{"formula": "Tl3TeSe2", "sg": "P-3m1", "xc": "ML-r²SCAN", "ρ [g/cm³]": 8.4}
{"formula": "Zr8V5Se14", "sg": "P21/m", "xc": "ML-r²SCAN", "ρ [g/cm³]": 6.3}
{"formula": "GaCoZn", "sg": "P4122", "xc": "ML-r²SCAN", "ρ [g/cm³]": 7.9}
{"formula": "CaHg2O3", "sg": "P4/nmm", "xc": "ML-HSE", "ρ [g/cm³]": 8.1}
{"formula": "RuPd3", "sg": "P63/mmc", "xc": "ML-r²SCAN", "ρ [g/cm³]": 12}
{"formula": "CuPt5P8", "sg": "F-43m", "xc": "ML-r²SCAN", "ρ [g/cm³]": 9}
{"formula": "Ca2NiAs2", "sg": "P63/mmc", "xc": "ML-r²SCAN", "ρ [g/cm³]": 4.4}
{"formula": "Bi3Al3Mo2Se13", "sg": "P312", "xc": "ML-HSE06+D3", "ρ [g/cm³]": 6.2}